Estimates for ideal, clean interfaces

Within surrogate r2SCAN+rVV10, hcp Tl(101̄0)/monoclinic ZrTe₃(001) is found to have a work of separation of 0.63 J/m².

Within surrogate r2SCAN+rVV10, cubic TbHg(110)/tetragonal Ba₂OTe(001) (remark: this method failed a lab check: work of separation) is found to have a work of separation of 0.66 J/m².

trigonal Ta₂C(0001)/hexagonal GaN(101̄0) was studied in surrogate r2SCAN+rVV10 (remark: this method failed a lab check: work of separation), where its work of separation equals 3.96 J/m².

Within surrogate r2SCAN+rVV10, orthorhombic K₂PtS₂(011)/cubic LiI(100) is found to have a work of separation of 0.25 J/m².

Within surrogate r2SCAN+rVV10, cubic SnTe(100)/defect chalcopyrite ZnIn₂Te₄(001) is found to have a work of separation of 0.63 J/m².

Within surrogate r2SCAN+rVV10, P63/mmc NiSb(10-11) on F-43m TaRuSb(100) (remark: this method failed a lab check: work of separation) is found to have a work of separation of 2.84 J/m².

the interface between Ca(001) and TiSi₂(111) (C49 structure) was studied in surrogate r2SCAN+rVV10 (remark: this method has passed no lab check, and failed one on pairs that react), where its work of separation equals 2.01 J/m².

Within surrogate r2SCAN+rVV10, tetragonal SrGa₄(112)/rutile RuO₂(110) is found to have a work of separation of 2.46 J/m².